ML-r2SCAN with HSE06 band edges predicts that a Ni2In contact on AlSb (001) (remark: this method failed a lab check) has a Schottky barrier Φn of 0.94 eV.
ML-r2SCAN with HSE06 band edges gives YGe on AlGaSb2(001) (remark: this method failed a lab check) a Schottky barrier Φn of 0.27 eV.